Machine-learning estimates, not calculations

| compound | symmetry | case | functional | remark | result |
|---|---|---|---|---|---|
| monoclinic ZrO2 | - | C at a site normally held by O with In at a site normally held by Zr as its nearest neighbour | ML-predicted HSE06 | shallow levels aren't counted | +3/+2 level, VBM-referenced 2.98 eV |
| diamond (C) | - | Hf at a site normally held by C paired with substitutional Ge on the C site at nearest-neighbour distance | estimated HSE06 | - | charge-conserving binding energy for Ge_C(0) + Hf_C(0) → Ge_C–Hf_C(0) -2.15 eV |
| monoclinic HfO2 | P21/c | Mn_Hf-Si_Hf complex | ML-estimated HSE06 | - | binding energy when E_F lies at mid-gap 0.53 eV |
| β-Si3N4 | - | Hf at a site normally held by Si and Mn at an interstitial site side by side | ML-HSE06 | shallow levels aren't counted | transition level above valence band (-2/-3) 5.66 eV |
| zinc-blende GaAs | F-43m | empty Ga lattice site with I on the As sublattice as its nearest neighbour | ML-HSE06 | - | pair binding energy (I_As(+2) + v_Ga(-3) → I_As–v_Ga(-1)) 2.52 eV |
| In0.5Ga0.5As, with In and Ga in alternate (001) planes (the real alloy is mostly random) | - | one Na atom in place of a host Ga atom immediately neighbouring one In atom in an interstitial position | surrogate HSE06 | - | pair binding energy for a Fermi level at the valence band's top 2.25 eV |
| zinc-blende InP | - | W_In substitutional defect with F on the P sublattice as its nearest neighbour | ML-HSE06 | shallow levels aren't counted | position of the +2/+1 level above the VBM 0.68 eV |
| alpha-quartz SiO2 | P3221 | Zn in place of one Si atom beside N at an O site | surrogate HSE06 | shallow levels aren't counted | -2/-3 level relative to the VBM 5.75 eV |